## melt-quenched amorphous (ZnO)0.51(GeO2)0.35(SnO2)0.14
ML-r2SCAN results
remark: a learned potential made the glass
total dielectric constant (electronic + ionic): 11.6

## melt-quenched amorphous Hf0.27Al0.25La0.26Sr0.22O1.05N0.31
ML-r2SCAN results
remark: a learned potential made the glass
total dielectric constant (electronic + ionic): 17.2

## melt-quenched amorphous (HfO2)0.62(SrO)0.38
ML-r2SCAN results
remark: a learned potential made the glass
total dielectric constant (electronic + ionic): 15.8

## melt-quenched amorphous Si44As13Te43 (at.%)
ML-r2SCAN results
remark: a learned potential made the glass
total dielectric constant (electronic + ionic): 12.3

## melt-quenched amorphous (GeO2)0.497(Al2O3)0.183(ZnO)0.32
ML-r2SCAN results
remark: a learned potential made the glass
total dielectric constant (electronic + ionic): 9.3

## melt-quenched amorphous Si0.63La0.19P0.18O0.9N0.73
ML-r2SCAN results
remark: a learned potential made the glass
total dielectric constant (electronic + ionic): 10.1

## melt-quenched amorphous (SiO2)0.674(ZrO2)0.257(B2O3)0.07
ML-r2SCAN results
remark: a learned potential made the glass
total dielectric constant (electronic + ionic): 6.11

## melt-quenched amorphous (HfO2)0.615(TeO2)0.292(Nb2O5)0.042(SiO2)0.052
ML-r2SCAN results
remark: a learned potential made the glass
total dielectric constant (electronic + ionic): 17.1

## melt-quenched amorphous (Al2O3)0.724(MgO)0.155(SiO2)0.121
ML-r2SCAN results
remark: a learned potential made the glass
total dielectric constant (electronic + ionic): 8.3

## melt-quenched amorphous ZrO2–GeO2 (88 mol% ZrO2, 12 mol% GeO2)
ML-r2SCAN results
remark: a learned potential made the glass
total dielectric constant (electronic + ionic): 21.7

## melt-quenched amorphous Ag41Si7S52 (at.%)
ML-r2SCAN results
remark: a learned potential made the glass
total dielectric constant (electronic + ionic): 15.6

## melt-quenched amorphous Si69H26N5 (1.900 g/cc)
ML-r2SCAN results
remark: a learned potential made the glass
total dielectric constant (electronic + ionic): 11.0

## melt-quenched amorphous (ZrO2)0.576(SrO)0.377(Lu2O3)0.047
ML-r2SCAN results
remark: a learned potential made the glass
total dielectric constant (electronic + ionic): 17.8

## amorphous Sn55Zn23Zr22 oxide
ML-r2SCAN results
remark: a learned potential made the glass
total dielectric constant (electronic + ionic): 16.3

## melt-quenched amorphous In12Si54Te34 (at.%)
ML-r2SCAN results
remark: a learned potential made the glass
total dielectric constant (electronic + ionic): 17.7

## melt-quenched amorphous ZrO2–HfO2–TiO2 (73 mol% ZrO2, 19 mol% HfO2, 8 mol% TiO2)
ML-r2SCAN results
remark: a learned potential made the glass
total dielectric constant (electronic + ionic): 23.3

## melt-quenched amorphous ZrO2–TeO2 (62 mol% ZrO2, 38 mol% TeO2)
ML-r2SCAN results
remark: a learned potential made the glass
total dielectric constant (electronic + ionic): 19.6

## amorphous Fe52Zr35Mg13 oxide
ML-r2SCAN results
remark: a learned potential made the glass
total dielectric constant (electronic + ionic): 18.2

## melt-quenched amorphous (Ta2O5)0.429(B2O3)0.252(TiO2)0.319
ML-r2SCAN results
remark: a learned potential made the glass
total dielectric constant (electronic + ionic): 14.9

## melt-quenched amorphous (Al2O3)0.471(SnO2)0.529
ML-r2SCAN results
remark: a learned potential made the glass
total dielectric constant (electronic + ionic): 11.2

## melt-quenched amorphous ZrO2–GeO2 (56 mol% ZrO2, 44 mol% GeO2)
ML-r2SCAN results
remark: a learned potential made the glass
total dielectric constant (electronic + ionic): 15.0

## melt-quenched amorphous (WO3)0.568(SiO2)0.295(La2O3)0.136
ML-r2SCAN results
remark: a learned potential made the glass
total dielectric constant (electronic + ionic): 10.2

## melt-quenched amorphous Ga4As17Sb7Se72 (at.%)
ML-r2SCAN results
remark: a learned potential made the glass
total dielectric constant (electronic + ionic): 13.0

## melt-quenched amorphous Ga20Ge52Se28 (at.%)
ML-r2SCAN results
remark: a learned potential made the glass
total dielectric constant (electronic + ionic): 18.8